These calculated values have been blurred a little, so none is exact

monoclinic HfO2 in P21/c, complex of N substituting for O and N substituting for O at nearest-neighbour separation / approximate HSE06 / binding energy of the complex formed via N_O(+1) + N_O(+2) → N_O–N_O(+3): 4.01 eV